Estimated by a model fitted to DFT

surrogate HSE06 predicts that a defect pair of a lanthanum dopant on a gallium site and an iron dopant on a gallium site in gallium nitride (GaN) (remark: shallow levels aren't counted) has a (0/-) charge transition level above the VBM of 2.7 eV.
ML-HSE06 predicts that a defect pair of a hafnium dopant on a titanium site and an arsenic dopant on a titanium site in rutile titanium dioxide (remark: shallow levels aren't counted) has a (+/-) charge transition level above the VBM of 2.76 eV.
ML-HSE06 gives a defect pair of the nitrogen interstitial and a lanthanum dopant on a zirconium site in m-zirconium dioxide (remark: shallow levels aren't counted) a (0/2-) charge transition level above the VBM of 2.8 eV.
surrogate HSE06 gives a defect pair of a tin dopant on a lanthanum site and a sulfur dopant on an oxygen site in A-type lanthana (remark: shallow levels aren't counted) a (7+/5+) charge transition level above the VBM of 0.89 eV.